| Compound | Symmetry | Theory | Remark | Result |
|---|---|---|---|---|
| PaTl2NaTe4 | No. 10 | ML-r2SCAN+rVV10 shifted to the HSE06 gap | - | predicted onset above band gap 0.786 eV |
| ErSc3Sb4O12 | No. 155 | ML-DFT-r2SCAN | 4f levels left out | gap slope with pressure -47 meV/GPa |
| RhPd4Cu6In7Mg6 | No. 176 | ML-DFT-r2SCAN | - | volume 16.8 Å³ per atom |
| Ti7Mn2Ga9Pt | I4/m | ML-DFT-r2SCAN | - | interband ε2 (2 eV) 21.2 |
| Ge2Rh9Ag | P4/mmm | ML-DFT-r2SCAN | - | lowest plasmon 20.3 eV |
| LaAcGe2O6 | No. 166 | ML-DFT-PBEsol | - | net magnetic moment 0.000 μB per atom |
| AgCs5Sb2 | No. 166 | ML-r2SCAN+rVV10 | - | hole mass (along c) 1.00 m_e |
| Hf9La4Ac2K6O30 | No. 1 | ML-r2SCAN + spin-orbit coupling | - | valence spin splitting 3.37 meV |